Estimated by a model fitted to DFT

## zinc-blende SiGe (space group F-43m), Bi on Ge's site next to Bi on Ge's site, an ordered alloy
surrogate HSE06 results
remark: shallow levels aren't counted
transition level above valence band (+1/0): 1 eV

## orthorhombic HfO<sub>2</sub> (space group Pca2<sub>1</sub>), lutetium–magnesium defect pair (LuHf–MgHf)
estimated HSE06 results
remark: shallow levels aren't counted
transition level above valence band (+1/0): 0.63 eV

## 4H-CSi (space group P6<sub>3</sub>mc), aluminum–fluorine defect pair (AlSi–FC)
ML-estimated HSE06 results
remark: shallow levels aren't counted
transition level above valence band (+2/0): 1.56 eV

## monoclinic O<sub>2</sub>Zr (space group P2<sub>1</sub>/c), boron–selenium defect pair (BZr–SeO)
estimated HSE06 results
remark: shallow levels aren't counted
transition level above valence band (-1/-3): 5.2 eV

## Si2N2O (space group Cmc21), Nb on Si's site next to interstitial C
estimated HSE06 results
remark: shallow levels aren't counted
transition level above valence band (0/-1): 3.37 eV

## hexagonal GaN, molybdenum–vacancy defect pair (MoGa–VN)
ML-HSE06 results
remark: shallow levels aren't counted
transition level above valence band (+2/+1): 1.66 eV

## rhombohedral AlLaO<sub>3</sub> (space group R-3c), iron–zirconium defect pair (FeAl–ZrLa)
ML-HSE06 results
remark: shallow levels aren't counted
transition level above valence band (+2/+1): 0.77 eV

## wurtzite ZnO (space group P63mc), Mg on Zn's site next to P on O's site
ML-predicted HSE06 results
remark: shallow levels aren't counted
transition level above valence band (+1/0): 1.02 eV

## hexagonal La<sub>2</sub>O<sub>3</sub>, gallium–cobalt defect pair (Ga<sub>La</sub>–Co<sub>i</sub>)
estimated HSE06 results
remark: shallow levels aren't counted
transition level above valence band (+1/0): 4.01 eV

## c-Si, bismuth–chromium defect pair (Bi<sub>Si</sub>–Cr<sub>i</sub>)
ML-HSE06 results
remark: shallow levels aren't counted
transition level above valence band (+2/+1): 0.53 eV

## alpha-Al<sub>2</sub>O<sub>3</sub> (space group R-3c), chlorine–carbon defect pair (Cl<sub>O</sub>–C<sub>i</sub>)
estimated HSE06 results
remark: shallow levels aren't counted
transition level above valence band (+3/+2): 2.14 eV

## alpha-quartz O<sub>2</sub>Si, silver–fluorine defect pair (AgSi–FO)
estimated HSE06 results
remark: shallow levels aren't counted
transition level above valence band (-2/-4): 7.68 eV

## diamond-cubic Ge, ruthenium–chlorine defect pair (Ru<sub>Ge</sub>–Cl<sub>i</sub>)
estimated HSE06 results
remark: shallow levels aren't counted
transition level above valence band (+2/+1): 0.05 eV

## zinc-blende TeZn, germanium–rhenium defect pair (GeZn–ReZn)
estimated HSE06 results
remark: shallow levels aren't counted
transition level above valence band (+3/+1): 0.51 eV

## zinc-blende GaAs (space group F-43m), S on As's site next to interstitial Co
ML-estimated HSE06 results
remark: shallow levels aren't counted
transition level above valence band (+2/0): 1.15 eV

## beta-Si3N4 (space group P63/m), As on N's site next to B on Si's site
ML-HSE06 results
remark: shallow levels aren't counted
transition level above valence band (0/-1): 2.28 eV

## tetragonal OSn, magnesium–hydrogen defect pair (Mg<sub>Sn</sub>–H<sub>i</sub>)
ML-estimated HSE06 results
remark: shallow levels aren't counted
transition level above valence band (+1/-1): 0.17 eV

## monoclinic Ga<sub>2</sub>O<sub>3</sub>, iron–rhenium defect pair (FeGa–ReGa)
ML-predicted HSE06 results
remark: shallow levels aren't counted
transition level above valence band (+2/+1): 2.38 eV

## anatase O<sub>2</sub>Ti, arsenic–nitrogen defect pair (AsTi–NO)
ML-predicted HSE06 results
remark: shallow levels aren't counted
transition level above valence band (+8/+6): 1.11 eV